Within ML-DFT-r2SCAN, VBaO3 (Cm) is found to have a mean linear thermal expansion at 300 K of 12 ppm/K.